ML estimates for possibly hypothetical materials (not simulated directly)

ML-r2SCAN+rVV10 gives the CaTiO₃(100)–Rh(111) interface (remark: this method failed a lab check) a separation work of 1.24 J m⁻². ML-r2SCAN+rVV10 predicts that the TaB(111)–Cr(110) interface (remark: this method failed a lab check) has a separation work of 4.59 J m⁻². ML-r2SCAN+rVV10 predicts that the WC-terminated W₂C(110)–Ir(111) interface (remark: this method failed a lab check) has a separation work of 4.91 J m⁻². ML-r2SCAN+rVV10 predicts that Mo(110) on SiC(110) (zinc blende structure) (remark: this method failed a lab check) has a separation work of 4.13 J m⁻². ML-r2SCAN+rVV10 gives the V₂C(111)–AgMg(110) interface (remark: this method failed a lab check) a separation work of 2.34 J m⁻². ML-r2SCAN+rVV10 predicts that the TiN(110)–Pt₃Sn(111) interface (remark: this method failed a lab check) has a separation work of 3.07 J m⁻². ML-r2SCAN+rVV10 predicts that the Sr₂TiO₄(001)–W(110) interface (remark: this method failed a lab check) has a separation work of 1.38 J m⁻². ML-r2SCAN+rVV10 gives the MgO(110)–AgMg(110) interface (remark: this method failed a lab check) a separation work of 1.70 J m⁻². ML-r2SCAN+rVV10 gives the LaInO₃(001)–Sn(100) interface (remark: this method failed a lab check) a separation work of 0.96 J m⁻². ML-r2SCAN+rVV10 gives NiAl(110) on PtSi(210) (MnP structure) (remark: this method failed a lab check) a separation work of 2.55 J m⁻². ML-r2SCAN+rVV10 predicts that the Nb₂O₅(100)–Cu₃Au(111) interface (remark: this method failed a lab check) has a separation work of 0.79 J m⁻². ML-r2SCAN+rVV10 gives the MoN(101̄1)–V(110) interface (remark: this method failed a lab check) a separation work of 5.23 J m⁻². ML-r2SCAN+rVV10 gives the TiAl-terminated Ti₃AlN(001)–Sn(100) interface (remark: this method failed a lab check) a separation work of 2.13 J m⁻². ML-r2SCAN+rVV10 gives the N-terminated Ta₂N(1̄21̄1)–Pt(111) interface (remark: this method failed a lab check) a separation work of 4.25 J m⁻². ML-r2SCAN+rVV10 predicts that the TaN-terminated Ta₂N(1̄21̄1)–Rh(001) interface (remark: this method failed a lab check) has a separation work of 5.33 J m⁻². ML-r2SCAN+rVV10 predicts that the AlF₃(011̄2)–Al(111) interface (remark: this method failed a lab check) has a separation work of 0.38 J m⁻². ML-r2SCAN+rVV10 predicts that the KCl(001)–Hf(0001) interface (remark: this method failed a lab check) has a separation work of 0.43 J m⁻². ML-r2SCAN+rVV10 predicts that the Pt₂Si(101)–Nb(110) interface (remark: this method failed a lab check) has a separation work of 3.88 J m⁻². ML-r2SCAN+rVV10 predicts that Pd(111) on B-ended VB2(0001) (aluminium diboride structure) (remark: this method failed a lab check) has a separation work of 3.99 J m⁻². ML-r2SCAN+rVV10 gives the SnO₂(100)–NiAl(110) interface (remark: this method failed a lab check) a separation work of 2.11 J m⁻². ML-r2SCAN+rVV10 predicts that the CdF₂(110)–Cd(0001) interface (remark: this method failed a lab check) has a separation work of 0.83 J m⁻². ML-r2SCAN+rVV10 gives the ZnTiO₃(101̄4)–Ru(0001) interface (remark: this method failed a lab check) a separation work of 1.70 J m⁻². ML-r2SCAN+rVV10 gives the PbWO₄(001)–CuPd(110) interface (remark: this method failed a lab check) a separation work of 0.84 J m⁻². ML-r2SCAN+rVV10 gives the N-terminated Ti₃AlN(001)–Pt(111) interface (remark: this method failed a lab check) a separation work of 4.47 J m⁻². ML-r2SCAN+rVV10 predicts that the Al-terminated LiAlO₂(101)–Mg(0001) interface (remark: this method failed a lab check) has a separation work of 1.35 J m⁻². ML-r2SCAN+rVV10 gives the Ti-terminated Ti₃AlC₂(0001)–Ir(111) interface (remark: this method failed a lab check) a separation work of 6.26 J m⁻². ML-r2SCAN+rVV10 predicts that the PbO(001)–Co(0001) interface (remark: this method failed a lab check) has a separation work of 0.87 J m⁻². ML-r2SCAN+rVV10 gives the Ta₂C(0001)–V(110) interface (remark: this method failed a lab check) a separation work of 5.54 J m⁻². ML-r2SCAN+rVV10 gives Sr(111) on YF3(001) (β-YF3 structure) (remark: this method failed a lab check) a separation work of 0.85 J m⁻². ML-r2SCAN+rVV10 gives AgMg(110) on TaN(110) (rock salt structure) (remark: this method failed a lab check) a separation work of 2.57 J m⁻². ML-r2SCAN+rVV10 gives the Ta₂B(101)–Pd(001) interface (remark: this method failed a lab check) a separation work of 5.17 J m⁻². ML-r2SCAN+rVV10 gives the Sr₂TiO₄(001)–Pd(111) interface (remark: this method failed a lab check) a separation work of 1.14 J m⁻².